formula; symmetry; system; functional; remark; result
zirconium germanate (001) [I41/a]/HZO (001) [P-1] [baddeleyite (001)] junction, fit 2; -; -; ML-r2SCAN+rVV10; this method failed a lab check; work of separation (WoS) 2.95 J/m2
Si–Al–O–N glass (27.7 at.% Si, 13 at.% Al, 27.9 at.% O and 31.4 at.% N); -; -; ML-r2SCAN+rVV10; a learned potential made the glass; mass density 2.90 g/cm^3
Cl8EuNa2Np; Pc; -; ML-r2SCAN+rVV10; -; isotope-pure κ_ph at T = 300 K, averaged over directions (BTE, r2SCAN) 0.69 W m⁻¹ K⁻¹
GaAs0.5Sb0.5/Cd0.125Mg0.875Se0.9375Te0.0625 on InP(001); -; -; ML-HSE06+SOC; this method failed a lab check; valence-band edge of GaAs0.5Sb0.5 above that of Cd0.125Mg0.875Se0.9375Te0.0625 1.80 eV
LiYMgWN4; Pc; (11-2) surface, from the bulk band edges; ML-r2SCAN meta-GGA; -; IP 4.74 eV
Na4S11Ta2; P21; -; ML-r2SCAN meta-GGA; -; bulk modulus 18.6 GPa
interface of Ca0.5Pb0.5Zr0.25Ti0.75O3 with calcium stannate on SrTiO3(001); -; -; an ML model of a dielectric-dependent hybrid+SOC; this method failed a lab check; conduction-band edge of CaSnO3 above that of Ca0.5Pb0.5Zr0.25Ti0.75O3 0.67 eV
Cu2GaRhSc4; R-3m; -; ML-r2SCAN meta-GGA; -; rigidity modulus 45.7 GPa
Fe2Al2Se5; P-3m1; -; ML-r2SCAN+rVV10; -; predicted band-gap energy 0.29 eV
Si0.34375Ge0.65625/Hg0.5Zn0.5S0.9375Se0.0625 on Ge(001); -; -; ML-HSE06+SOC; this method failed a lab check; valence-band edge of Si0.34375Ge0.65625 above that of Hg0.5Zn0.5S0.9375Se0.0625 1.16 eV
Zr–Hf–Ti–La–O glass (12.7 at.% Zr, 8.6 at.% Hf, 7.2 at.% Ti, 5.8 at.% La and 65.7 at.% O); -; -; ML-r2SCAN+rVV10; a learned potential made the glass; E 124 GPa
C28H24HgN2O2S2; P-1; -; ML-r2SCAN+rVV10; -; hole effective mass m_h* 8.9 m_0
B3CaHN4; P21/c; (1 0 1) surface; ML-r2SCAN meta-GGA; -; surface energy per unit area 1.02 J/m2
Al15Cu4Pd2Ta2; Pmma; -; ML-r2SCAN meta-GGA; -; predicted band-gap energy 0.00 eV
ML bismuth oxychloride supported on tantalum (111); -; -; ML-r2SCAN+rVV10; -; work of separation without relaxation 0.93 J/m2
CCsIn2Sb; Pmmn; (0 0 1) surface; ML-r2SCAN+rVV10; -; surface energy per unit area 0.30 J/m2
N6OOs2Sr6; R-3; neutral missing oxygen atom, μ_O at the O-rich limit; ML-r2SCAN meta-GGA; -; E_f 5.31 eV
ordered InSe0.75S0.25; R3m; -; ML-r2SCAN and r2SCAN+rVV10; -; clamped-ion dielectric permittivity ε(∞) 7.01
HfNTa; P4/nmm; -; ML-r2SCAN meta-GGA; -; E_form -1.26 eV per atom
Pt; P63/mmc; dilute Ge impurity; ML-r2SCAN meta-GGA; -; ΔH_sol (elemental solute reference) -0.81 eV
Cu3Au2; P4/mbm; -; ML-PBEsol+SOC; -; intrinsic resistivity at 300 K 4.9 micro-ohm cm
Ba2C7N2; P-3m1; -; ML-r2SCAN meta-GGA; -; bulk modulus 103 GPa
interface of magnesium sulfide with AlxGa1−xAs (x = 0.8125) on GaAs(110); -; -; ML-HSE06+SOC; this method failed a lab check; conduction-band edge of Al0.8125Ga0.1875As above that of MgS -0.14 eV
fcc Ga; -; dilute As impurity; ML-r2SCAN meta-GGA; -; ΔH_sol (elemental solute reference) 0.55 eV
GeLuO4Rb; P21/m; -; ML-r2SCAN meta-GGA; -; hole effective mass m_h* 4.0 m_0
SnSb2Te4 (0001) [R-3m] with a digallium pentatelluride (100) [I4/m] overlayer; -; -; ML-r2SCAN+rVV10 with HSE06 band edges; -; valence-band edge of Ga2Te5 above that of SnSb2Te4 -1.15 eV
AgNaS3Zr; Cmcm; -; ML-DD-r2SCANH with spin-orbit coupling; -; predicted band-gap energy 1.75 eV
Si–Ti–O glass (22.3 at.% Si, 11 at.% Ti and 66.7 at.% O); -; -; an ML model of a learned potential; -; mass density 2.59 g/cm^3
AuHo; Cmcm; (1 0 1) surface; ML-r2SCAN meta-GGA; -; electron work function 3.46 eV
SrCaSi (100) [Pnma]/antimony trisulfide (100) [Pnma] junction; -; -; ML-r2SCAN+rVV10; this method failed a lab check; work of separation (WoS) 1.25 J/m2
Mg5Si3; I4/mcm; (1 0 0) surface; ML-r2SCAN meta-GGA; -; electron work function 3.74 eV
As4Ge2Sr3; P21/c; tin-for-arsenic substitution; ML-HSE06 hybrid DFT; further charges may be stable; transition level ε(-/0) measured from the VBM 0.64 eV